| compound | symmetry | system | method | remark | result |
|---|---|---|---|---|---|
| hexagonal zinc(II) selenide (ZnSe) | No. 186 | V_Se defect, under the most favorable growth conditions for the defect | ML-r²SCAN with HSE06 band edges | further charges may be stable | formation energy with Fermi level in mid gap 2.07 eV |
| tetragonal magnesium germanium arsenide (MgGeAs2) | No. 122 | Fe_Ge defect | an ML model of the study of a defect (r²SCAN, against HSE06's band edges, with one trapped carrier's self-interaction removed) | further charges may be stable | defect's formation energy in mid-gap, under the growth that favours it 1.41 eV |